Rough figures, taken from calculations and perturbed at random.

Approximate DFT (r2SCAN) | the Si₀.₅Ge₀.₅/Si(110) heterostructure with an interfacial Ge or Si atom replaced by B (1.19×10¹⁴ per cm²) (remark: the alloy is an ordered stand-in) | substitutional impurity energy in the third atomic plane of silicon, referenced to the principal interface site | 0.16 eV
The short answer is that the approximate DFT (r2SCAN) lowest energy found relative to the nearest-neighbour configuration for defects 4.31 Å apart in charge state 0 for F on O's site next to La on Zr's site in monoclinic ZrO2 (P21/c) is 0.34 eV.
The E_bind (positive = bound) for neutral defects that approximate hybrid DFT (HSE06) assigns to a defect pair of a hafnium dopant on a silicon site and a vacant silicon site in beta-Si₃N₄ (remark: Hf_Si–v_Si(0) can rearrange into a lower defect; the host may rearrange around Hf_Si–v_Si(0); Hf_Si–v_Si can rearrange into a lower defect; v_Si can rearrange into a lower defect) is 2.32 eV.
The entry for a defect pair of a chlorine dopant on a carbon site and an interstitial oxygen atom in 4H-SiC records the approximate hybrid DFT (HSE06) E_bind (positive = bound) for Fermi level at the valence band maximum as 0.00 eV.
The approximate hybrid DFT (HSE06) result for the dopant energy in bulk In₀.₅Al₀.₅P relative to bulk In₀.₅Ga₀.₅P of H as an interstitial at the interface of In0.5Al0.5P on In0.5Ga0.5P(001) (1.55×10¹⁴ per cm²) is 0.1 eV.
For the interface of GaAs on Ge(110), the VBM of GaAs relative to Ge expected from approximate hybrid DFT (HSE06) is -0.4 eV.
